C4H6N4O in P21/c
functional: ML-r2SCAN+rVV10
largest phonon band gap: 1288 cm⁻¹

V3Cr3Ge2 in F-43m
functional: ML-r2SCAN meta-GGA
reflectivity at 550 nm: 60.2 %